Neural-network predictions for known or invented materials (not calculations)

When the cubic Mo$_2$SrO$_6$(111) surface (Fm$\bar{3}$m) is calculated with ML-r²SCAN, the vacuum work function is 4.12 eV. We ran ML-r²SCAN on the orthorhombic TiIr$_2$Si(010) surface (Cmcm) and found that its vacuum work function is 4.77 eV.